crystal; space group; method; predicted band gap [eV]
Cs12Nb3S12TaTe4; Cm, monoclinic; ML-r2SCAN+rVV10; 1.8